Machine-learning estimates for possibly hypothetical materials

PbPd2Pa2S6 (P-1), temperature: 300 | ML-r2SCAN | mean lattice thermal conductivity with one isotope of each element at 300 K by the Boltzmann equation in r2SCAN: 0.95 W/(m K)
CsPrS2 (R-3m) | ML-r2SCAN | mean lattice thermal conductivity with one isotope of each element at 300 K by the Boltzmann equation in r2SCAN: 3.02 W/(m K)
Sr3MnO4 (Pmmm), at 300 K | ML-r2SCAN | isotopically pure lattice thermal conductivity: 3.4 W/(m K)
GaCo3Cu8Ag4F32 (P1), at 300 K | ML-r2SCAN+U | isotopically pure lattice thermal conductivity: 1.06 W/(m K)
NaLiCa3MgSi2N6 (C222), at 300 K | ML-r2SCAN | isotopically pure lattice thermal conductivity: 5.3 W/(m K)
PtSc7B24O48 (P1, #1), 300 K | ML-r2SCAN | isotopically pure lattice thermal conductivity: 3.7 W/(m K)
tetraindium tritelluride (Pnnm, #58) | ML-r2SCAN+rVV10 | mean lattice thermal conductivity with one isotope of each element at 300 K by the Boltzmann equation in r2SCAN: 0.65 W/(m K)
Ga2TiO5 (Cmcm, #63), 300 K | ML-r2SCAN | isotopically pure lattice thermal conductivity: 4.2 W/(m K)
LaB3Te4O2 (P2_1/c, #14), 300 K | ML-r2SCAN | isotopically pure lattice thermal conductivity: 3.24 W/(m K)
RbBiSiS4 (P2_1/c, #14), 300 K | ML-r2SCAN+rVV10 | isotopically pure lattice thermal conductivity: 0.66 W/(m K)
AcAl2Cr3O9 (P21/c), at 300 K | ML-r2SCAN | isotopically pure lattice thermal conductivity: 8.7 W/(m K)
La2GdGaO6 (P2_1/c, #14), 300 K | ML-r2SCAN | isotopically pure lattice thermal conductivity: 3.12 W/(m K)